Pt3TiO8 (R-3m), temperature: 300 by ML-r2SCAN => mean lattice thermal conductivity with one isotope of each element at 300 K by the Boltzmann equation in r2SCAN 45 W/(m K)
monoclinic ZrTiS4 (#12), calculated at 300 K by ML-r²SCAN+rVV10 => isotopically pure lattice thermal conductivity 4.0 W/(m K)
KNaRaSiS4 (P21), temperature: 300 by ML-r2SCAN => mean lattice thermal conductivity with one isotope of each element at 300 K by the Boltzmann equation in r2SCAN 0.60 W/(m K)
Tl2AgVSe4 (I-4), at 300 K by ML-r²SCAN+rVV10 => isotopically pure lattice thermal conductivity 0.268 W/(m K)